orthorhombic BaY₂O₄ (Pnma, #62), V_O, under the most favorable growth conditions for the defect by ML-r2SCAN with HSE06 band edges (remark: further charges may be stable) -> formation energy with Fermi level in mid gap -1.2 eV
tetragonal Zn₃BeSe₄ (I4̄2m, #121), Na_Zn, under the most favorable growth conditions for the defect by ML-r2SCAN with HSE06 band edges (remark: further charges may be stable) -> formation energy with Fermi level in mid gap 0.4 eV
tetragonal AgMg₂InSe₄ (I4̄2m, #121), Li_Mg, under the most favorable growth conditions for the defect by ML-r2SCAN+rVV10 with HSE06 band edges (remark: further charges may be stable) -> formation energy with Fermi level in mid gap 0.4 eV
Mg2TaN3 (C2/m), interstitial Zn, in the growth that favours it most by ML-r2SCAN with HSE06 band edges (remark: further charges may be stable) -> formation energy with Fermi level in mid gap 3.3 eV
triclinic AgZn₃GaS₅ (P1, #1), Clᵢ, under the most favorable growth conditions for the defect by ML-r2SCAN with HSE06 band edges (remark: further charges may be stable) -> formation energy with Fermi level in mid gap 2.7 eV
rhombohedral LuIn(BO₃)₂ (R3̄m, #166), Mg_In, under the most favorable growth conditions for the defect by ML-r2SCAN with HSE06 band edges (remark: further charges may be stable) -> formation energy with Fermi level in mid gap 0.1 eV
tetragonal Cd₂GeSiAs₄ (I4̄, #82), Li_Cd, under the most favorable growth conditions for the defect by ML-r2SCAN with HSE06 band edges (remark: further charges may be stable) -> formation energy with Fermi level in mid gap 0.3 eV
hexagonal La₃CuSiS₇ (P6₃, #173), vanadium substituting for Cu, under the most favorable growth conditions for the defect by ML-r2SCAN with HSE06 band edges (remark: further charges may be stable) -> formation energy with Fermi level in mid gap 0.5 eV